Estimated by a model fitted to DFT

ML-HSE06 gives the Ta_Hf substitutional defect and W substituting for Hf side by side in monoclinic HfO2 a binding energy of the complex formed via Ta_Hf(-1) + W_Hf(-1) + e⁻ → Ta_Hf–W_Hf(-3) of 0.18 eV.